Estimates for ideal, clean interfaces

crystal  theory  remark  result
tetragonal SrGa₄(112)/cubic zinc telluride (110) interface  ML-predicted r²SCAN+rVV10  this method failed a lab check: work of separation  work of interfacial separation 0.74 J m-2
interface between chromium(110) and niobium carbide (110) (rock salt type)  ML-predicted r²SCAN+rVV10  this method has passed no lab check, and failed one on pairs that react  work of separation (WoS) 4.35 J m-2
tetragonal molybdenum disilicide (101)/rhombohedral RbSmS₂(101̄4) interface  ML-predicted r²SCAN+rVV10  this method failed a lab check: work of separation  work of interfacial separation 1.04 J m-2
P63/mmc Sr(10-10) on P3121 GaPO4(0001)  ML-predicted r²SCAN+rVV10  this method failed a lab check: work of separation  work of interfacial separation 3.2 J m-2
monoclinic zirconium triselenide (001)/rhombohedral magnesium titanate (011̄2) interface  ML-predicted r²SCAN+rVV10  -  work of interfacial separation 0.4 J m-2
cubic perovskite potassium magnesium hydride (110)/cubic strontium zirconate (110) interface  ML-predicted r²SCAN+rVV10  -  work of interfacial separation 2 J m-2
interface between molybdenum(110) and vanadium nitride (001) (rock salt type)  ML-predicted r²SCAN+rVV10  this method has passed no lab check, and failed one on pairs that react  work of separation (WoS) 2.87 J m-2
Im-3m Mo(110) on I4/mmm La2BiO2(103)  ML-predicted r²SCAN+rVV10  -  work of interfacial separation 1.99 J m-2
Fm-3m Rb2PbCl6(111) on P63/mmc CaIn2P2(0001)  ML-predicted r²SCAN+rVV10  -  work of interfacial separation 1.88 J m-2
cubic NiMnSb(110)/hexagonal CaIn₂P₂(101̄0) interface  ML-predicted r²SCAN+rVV10  this method failed a lab check: work of separation  work of interfacial separation 1.12 J m-2
hexagonal cadmium selenide (112̄0)/orthorhombic yttrium orthoaluminate (001) interface  ML-predicted r²SCAN+rVV10  -  work of interfacial separation 0.5 J m-2
cubic yttrium monoselenide (100)/cubic BaNbO₃(100) interface  ML-predicted r²SCAN+rVV10  -  work of interfacial separation 1.86 J m-2
inverse perovskite Ti₃InN(111)/α-Ti₃AlC₂(0001) interface  ML-predicted r²SCAN+rVV10  -  work of interfacial separation 4.65 J m-2
interface between CuAu(101) and lanthanum aluminate (101̄4) (rhombohedral perovskite type)  ML-predicted r²SCAN+rVV10  this method failed a lab check: a work of adhesion's change between two substrates  work of separation (WoS) 1.18 J m-2
cubic nickel monoaluminide (111)/orthorhombic ZrPtGe(001) interface  ML-predicted r²SCAN+rVV10  -  work of interfacial separation 4.41 J m-2
B2 HoHg(110)/tetragonal potassium tetrachloropalladate(II) (001) interface  ML-predicted r²SCAN+rVV10  this method failed a lab check: work of separation  work of interfacial separation 1.59 J m-2
orthorhombic Ru₂Si(010)/cubic strontium oxide (100) interface  ML-predicted r²SCAN+rVV10  this method failed a lab check: work of separation  work of interfacial separation 0.95 J m-2
cubic BaNbO₃(100)/hexagonal Pt₂B(0001) interface  ML-predicted r²SCAN+rVV10  -  work of interfacial separation 2.37 J m-2
P63/mmc Al5C3N(0001) on P63/mmc AgCoO2(0001)  ML-predicted r²SCAN+rVV10  -  work of interfacial separation 1.85 J m-2
hexagonal tungsten carbide (101̄1)/face-centered cubic aluminum(111) interface  ML-predicted r²SCAN+rVV10  -  work of interfacial separation 3.89 J m-2
tetragonal InGaP₂(001) [zincblende (100)]/B1 lithium hydride (100) interface  ML-predicted r²SCAN+rVV10  -  work of interfacial separation 0.62 J m-2
tetragonal titanium trialuminide (101)/tetragonal strontium orthotitanate (001) interface  ML-predicted r²SCAN+rVV10  this method failed a lab check: work of separation  work of interfacial separation 1.14 J m-2
Fm-3m TiN(100) on Fm-3m VH2(111)  ML-predicted r²SCAN+rVV10  -  work of interfacial separation 1.59 J m-2
I41/amd Mo2N(101) on P63/mmc NiAs(10-10)  ML-predicted r²SCAN+rVV10  -  work of interfacial separation 3.67 J m-2
rhombohedral LaCuO₂(011̄2)/orthorhombic SrCaSi(001) interface  ML-predicted r²SCAN+rVV10  -  work of interfacial separation 1.02 J m-2
face-centered cubic thorium(100)/trigonal neodymium oxysulfide (0001) interface  ML-predicted r²SCAN+rVV10  this method failed a lab check: work of separation  work of interfacial separation 1.52 J m-2
tetragonal copper gallium telluride (110)/stannite-type Cu₂CdGeTe₄(110) interface  ML-predicted r²SCAN+rVV10  -  work of interfacial separation 0.72 J m-2
I4/mmm Sr4P2O(001) on F-43m AgI(100)  ML-predicted r²SCAN+rVV10  -  work of interfacial separation 0.9 J m-2
face-centered cubic gold(100)/hexagonal cadmium selenide (101̄0) interface  ML-predicted r²SCAN+rVV10  this method failed a lab check: work of separation  work of interfacial separation 1 J m-2
rhombohedral PdCoO₂(011̄2)/orthorhombic scandium monosilicide (010) interface  ML-predicted r²SCAN+rVV10  -  work of interfacial separation 2.56 J m-2
hexagonal vanadium aluminum carbide (0001)/cubic Sr₃SnO(100) interface  ML-predicted r²SCAN+rVV10  -  work of interfacial separation 2.17 J m-2
distorted antiperovskite Ca₃AsN(100)/Nowotny–Juza lithium zinc nitride (110) interface  ML-predicted r²SCAN+rVV10  -  work of interfacial separation 1.4 J m-2